{"formula": "Nb2Zr2P3", "sg": "C2/m", "xc": "ML-r2SCAN meta-GGA", "estimated band gap [eV]": 0.0}
{"formula": "ScV2Mg4", "sg": "I4/mmm", "case": "(101)-oriented surface", "xc": "ML-RPBE", "adsorption energy of H by RPBE [eV]": -0.6}